Output of a DFT surrogate for possibly hypothetical materials (not first-principles results).

[ML-r²SCAN+rVV10 with HSE06 band edges] Ru(10-11)/ML HfS2 (remark: this method failed a lab check): n-type Schottky barrier = 0.5 eV